La2Sc3Al3In3Ir2 (P-62m, #189) by ML-r2SCAN meta-GGA -> elastic stiffness C33 131 GPa
GdMnTeO6 (C2/c, #15) by ML-r²SCAN+U -> elastic stiffness C33 188 GPa
Ti2IrP (P21/m, #11) by ML-r2SCAN meta-GGA -> elastic stiffness C33 280 GPa
Fe3CoGe2Te2Ir2 (P1, #1) by ML-r2SCAN meta-GGA -> elastic stiffness C33 148 GPa